Si0.25Ge0.75/Si0.9375Ga0.0625, (001) orientation, at the in-plane lattice constant of Ge was studied in ML-HSE06 + SOC (remark: this method failed a lab check), where its CBO (Si0.9375Ga0.0625 − Si0.25Ge0.75) equals -0.66 eV.

Hg0.5Zn0.3125Mg0.1875Te/Hg0.6875Zn0.3125Te, (110) orientation, at the in-plane lattice constant of CdTe was studied in ML-HSE06 + SOC (remark: this method failed a lab check), where its CBO (Hg0.6875Zn0.3125Te − Hg0.5Zn0.3125Mg0.1875Te) equals -0.37 eV.